# Properties predicted by machine learning

With ML-DFT-r2SCAN, we obtain for the (130) surface plane of orthorhombic caesium calcium iodide (CsCaI<sub>3</sub>) (Cmcm) an ionization energy of 5.87 eV. With ML-r2SCAN+rVV10, we obtain for the rhombohedral Ge<sub>2</sub>Sb<sub>3</sub>AsS<sub>8</sub>(01-18) surface (R3m) an ionization energy of 5.28 eV. With ML-DFT-r2SCAN, we obtain for the orthorhombic SnBaGe(001) surface (Pnma) an ionization energy of 3.23 eV. Calculations on the rhombohedral CoAl<sub>2</sub>Lu<sub>2</sub>TbO<sub>9</sub>(10-14) surface (R-3) with ML-DFT-r2SCAN (remark: 4f levels left out) yield an ionization energy of 5.73 eV. Calculations on the trigonal Ta<sub>2</sub>Be<sub>2</sub>Ba<sub>2</sub>O<sub>9</sub>(0001) surface (P-3c1) with ML-r2SCAN+U yield an ionization energy of 4.84 eV. With ML-r2SCAN+U, we obtain for the (001) surface of K2ZnCoF6 (P4/mmm) an ionization energy of 4.56 eV. Calculations on the orthorhombic AlMgON(010) surface (Pca2<sub>1</sub>) with ML-r2SCAN+U yield an ionization energy of 4.42 eV. With ML-DFT-r2SCAN, we obtain for the trigonal BaCs<sub>2</sub>S<sub>2</sub>(0001) surface (P-3m1) an ionization energy of 2.00 eV.